These calculated values have been blurred a little, so none is exact

Task: estimate the approximate HSE06 result for the In_Si-S_Si complex in silicon.
Answer: binding energy for all-neutral constituents 1.82 eV

Q: What does approximate HSE06 give for the nearest-neighbour pair of Si on the As sublattice and B substituting for Ga in zinc-blende GaAs (remark: B_Ga–Si_As(-1) can rearrange into a lower defect)?
A: The binding energy associated with B_Ga(0) + Si_As(-1) → B_Ga–Si_As(-1) is 0.24 eV.

Task: estimate the approximate HSE06 result for the Be_In-H_i complex in zinc-blende InP.
Answer: binding energy for all-neutral constituents 2.55 eV

Q: What does approximate HSE06 give for the first-neighbour pair formed by an interstitial F atom and Lu substituting for Hf in monoclinic HfO2 (space group P21/c) (remark: Lu_Hf–F_i can rearrange into a lower defect; F_i can rearrange into a lower defect)?
A: The fixed-charge binding energy for Lu_Hf(-1) + F_i(-1) → Lu_Hf–F_i(-2) is 0.07 eV.

Q: What does approximate HSE06 give for As in place of one Si atom paired with S at a C site in 4H-SiC?
A: The binding energy (positive if they attract) (As_Si(+1) + S_C(+2) → As_Si–S_C(+3)) is -1.5 eV.

Q: What does approximate HSE06 give for phosphorus in place of one silicon atom next to the silicon vacancy in zircon-type ZrSiO4 (remark: the host may rearrange around P_Si–v_Si(+2); P_Si–v_Si can rearrange into a lower defect; a lower state of P_Si–v_Si(+2) may be missing; v_Si(0) can rearrange into a lower defect; the host may rearrange around v_Si(0); v_Si can rearrange into a lower defect)?
A: The binding energy (positive if they attract) (P_Si(+1) + v_Si(0) + h⁺ → P_Si–v_Si(+2)) is 0.98 eV.

Task: estimate the approximate HSE06 result for La on Al's site next to Zr on Al's site in α-Al2O3 (space group R-3c) (remark: some electrons of La_Al–Zr_Al(-2) may be the host's own).
Answer: association energy for La_Al(0) + Zr_Al(-1) + e⁻ → La_Al–Zr_Al(-2) 1.03 eV

Task: estimate the approximate HSE06 result for the O monovacancy in the first coordination shell of N at a site normally held by O in HfZrO4 (space group Pc) (an ordered alloy) (remark: a level of N_O–v_O may be missing).
Answer: binding energy (attraction positive) for N_O(-1) + v_O(+1) → N_O–v_O(0) 0.36 eV

Task: estimate the approximate HSE06 result for Si occupying one B site next to Si occupying one B site in BN (space group F-43m).
Answer: association energy for Si_B(-1) + Si_B(+1) → Si_B–Si_B(0) 2.07 eV

Q: What does approximate HSE06 give for the Ca_Zr-H_i pair in monoclinic ZrO2 (space group P21/c) (remark: the host may rearrange around Ca_Zr–H_i(+1); the host may rearrange around Ca_Zr(0))?
A: The binding energy of the pair in charge state +1 is 0.93 eV.

Task: estimate the approximate HSE06 result for the Zn_Sn substitutional defect paired with substitutional In on the Sn site at nearest-neighbour distance in rutile SnO2.
Answer: binding energy of the -2 complex -0.02 eV

Task: estimate the approximate HSE06 result for the Mg_Zn substitutional defect next to the F interstitial in InGaZnO4 (space group P2/m) (an ordered alloy) (remark: Mg_Zn–F_i can rearrange into a lower defect; F_i can rearrange into a lower defect).
Answer: defect-pair binding energy for Mg_Zn(0) + F_i(+2) → Mg_Zn–F_i(+2) 0.81 eV

Q: What does approximate HSE06 give for the Cl_Te substitutional defect and Cl substituting for Te side by side in sphalerite ZnTe (remark: the host may rearrange around Cl_Te–Cl_Te(-2); the host may rearrange around Cl_Te(-1))?
A: The pair binding energy at total charge -2 is 0.1 eV.

Q: What does approximate HSE06 give for substitutional N on the O site in the first coordination shell of one P atom in place of a host Si atom in quartz (SiO2) (space group P3221)?
A: The binding energy of the 0 complex is 2.44 eV.

Task: estimate the approximate HSE06 result for substitutional silicon on the aluminum sublattice beside substitutional magnesium on the aluminum sublattice in rhombohedral LaAlO3.
Answer: stabilization energy of the pair in Mg_Al(-1) + Si_Al(+1) → Mg_Al–Si_Al(0) 0.36 eV

Q: What does approximate HSE06 give for an extra, interstitial H atom beside the P vacancy in zinc-blende GaP (remark: v_P–H_i(-2) can rearrange into a lower defect; v_P–H_i can rearrange into a lower defect; v_P can rearrange into a lower defect)?
A: The binding energy (attraction positive) for v_P(-1) + H_i(-1) → v_P–H_i(-2) is 1 eV.